Calculated results with some random noise added

When the In-Zr pair (InHf–ZrHf) in monoclinic HfO₂ is calculated with approximate HSE06, the complex binding energy (> 0 is attractive) for (In_{Hf}–Zr_{Hf}) (q = 0) from In_{Hf} (q = 0) + Zr_{Hf} (q = 0) is 0.09 eV.
We ran approximate HSE06 on the N-Y pair (NO–YGe) in α-quartz GeO₂ (remark: N_O–Y_Ge can rearrange into a lower defect; Y_Ge can rearrange into a lower defect) and found that its complex binding energy (> 0 is attractive) for E_F at the CBM is -0.69 eV.
When the In-Cr pair (In_{Si}–Crᵢ) in c-Si is calculated with approximate HSE06, the complex binding energy (> 0 is attractive) for neutral pair from neutral constituents is 1.12 eV.
When the As-Cl pair (AsTe–ClTe) in zinc-blende CdTe in F-43m is calculated with approximate HSE06, the complex binding energy (> 0 is attractive) for E_F at the CBM is 0.64 eV.
When the P-vacancy pair (PIn–VIn) in cubic InP in F-43m is calculated with approximate HSE06 (remark: P_In–v_In(+1) can rearrange into a lower defect; P_In–v_In can rearrange into a lower defect; v_In can rearrange into a lower defect), the complex binding energy (> 0 is attractive) for (P_{In}–V_{In}) (q = +1) from P_{In} (q = +2) + V_{In} (q = -1) is 1.42 eV.
When the Te-H pair (Te_{As}–Hᵢ) in B3 AlAs is calculated with approximate HSE06 (remark: Te_As–H_i(+2) is lower with its parts further apart), the complex binding energy (> 0 is attractive) for (Te_{As}–Hᵢ) (q = +2) from Te_{As} (q = +1) + Hᵢ (q = +1) is -0.78 eV.
We ran approximate HSE06 on the vacancy-H pair (V_{Sr}–Hᵢ) in tetragonal SrTiO₃ in I4/mcm (remark: sensitive to the host's soft mode; the perfect host can distort, which the reference lacks; the host may rearrange around v_Sr–H_i(+1); the host may rearrange around v_Sr(0)) and found that its complex binding energy (> 0 is attractive) for (V_{Sr}–Hᵢ) (q = +1) from V_{Sr} (q = 0) + Hᵢ (q = +1) is 1.3 eV.
When the Ge-N pair (Ge_{Ga}–Nᵢ) in wurtzite GaN is calculated with approximate HSE06, the complex binding energy (> 0 is attractive) for neutral pair from neutral constituents is 1.25 eV.
When the Mg-H pair (Mg_{Al}–Hᵢ) in rhombohedral perovskite LaAlO₃ is calculated with approximate HSE06, the complex binding energy (> 0 is attractive) for (Mg_{Al}–Hᵢ) (q = +1) from Mg_{Al} (q = 0) + Hᵢ (q = +1) is 0.34 eV.
When the C-Y pair (CO–YZr) in HfZrO₄ in Pc (long-range-ordered alloy) is calculated with approximate HSE06, the complex binding energy (> 0 is attractive) for E_F at the CBM is -0.79 eV.
When the Mo-O pair (MoW–OSe) in 2H-WSe₂ in P6₃/mmc is calculated with approximate HSE06, the complex binding energy (> 0 is attractive) for E_F at the CBM is -0.05 eV.
When the Ge-vacancy pair (GeSi–VSi) in alpha-quartz SiO₂ is calculated with approximate HSE06 (remark: a lower state of Ge_Si–v_Si(+1) may be missing; Ge_Si–v_Si can rearrange into a lower defect), the complex binding energy (> 0 is attractive) for (Ge_{Si}–V_{Si}) (q = +1) from Ge_{Si} (q = 0) + V_{Si} (q = 0) + h⁺ is 1.74 eV.
When Al on Si's site next to interstitial H in Si2N2O in Cmc21 is calculated with approximate HSE06, the complex binding energy (> 0 is attractive) for neutral pair from neutral constituents is 4.67 eV.
We ran approximate HSE06 on the F-Ta pair (FS–TaMo) in 2H-MoS₂ in P6₃/mmc and found that its complex binding energy (> 0 is attractive) for (F_{S}–Ta_{Mo}) (q = 0) from F_{S} (q = +1) + Ta_{Mo} (q = -1) is 0.68 eV.
We ran approximate HSE06 on F on C's site next to interstitial N in 4H-SiC in P63mc (remark: F_C–N_i(+2) can rearrange into a lower defect; F_C–N_i can rearrange into a lower defect; N_i can rearrange into a lower defect) and found that its complex binding energy (> 0 is attractive) for (F_{C}–Nᵢ) (q = +2) from F_{C} (q = +2) + Nᵢ (q = 0) is 3.42 eV.
When Ca on Al's site next to Mg on Al's site in alpha-Al2O3 in R-3c is calculated with approximate HSE06, the complex binding energy (> 0 is attractive) for (Ca_{Al}–Mg_{Al}) (q = 0) from Ca_{Al} (q = 0) + Mg_{Al} (q = 0) is 0.96 eV.